calcium yttrium oxide (CaY2O4) (space group Fd-3m), neutral vacancy on the Y sublattice, Y-rich
functional: ML-DFT-r2SCAN
defect formation energy: 14.15 eV

Fe(110)/ML WS2 contact
functional: ML-r2SCAN+rVV10 with HSE06 band edges
remark: this method failed a lab check
electron barrier: 0.78 eV

calcium zinc telluride (Ca3ZnTe4) (space group P-43m)
functional: ML-DFT-r2SCAN
electronic permittivity by r2SCAN: 4.65

non-crystalline hafnium aluminum oxynitride (Hf0.85Al0.15O1.4N0.35)
functional: ML-r2SCAN with HSE06's shift
remark: a learned potential made the glass; this method failed a lab check
predicted Tauc gap: 4.02 eV

Li2ScAsSe4 (space group P2/m), neutral vacancy on the Sc sublattice, Sc-rich
functional: ML-DFT-r2SCAN
defect formation energy: 6.76 eV

NiB2Se4 (space group I-4)
functional: ML-r2SCAN+U
shear modulus: 39.0 GPa

Al5C3N (space group P63mc), Al-site Si, in the growth that favours it most
functional: ML-r2SCAN with HSE06 band edges
remark: further charges may be stable
formation energy with Fermi level in mid gap: -0.38 eV

non-crystalline Mg–As–S (4 at.% Mg, 38 at.% As and 58 at.% S)
functional: ML-r2SCAN+rVV10
remark: a learned potential made the glass
Young's modulus: 16.4 GPa

magnesium tin nitride (space group Pna21)
functional: ML-DFT-r2SCAN
energy of formation: -0.50 eV/atom

non-crystalline Na–Sb–Te (9 at.% Na, 6 at.% Sb and 85 at.% Te)
functional: ML-r2SCAN+rVV10
remark: a learned potential made the glass
density: 5.68 g/cm³

thallium barium sulfide (Tl4BaS7) (space group C2/m)
functional: ML-r2SCAN+rVV10
static permittivity: 28.8

corundum-type Al2O3(11−20) with a Zn(0001) overlayer
functional: ML-r2SCAN+rVV10 with HSE06 band edges
electron barrier: 2.57 eV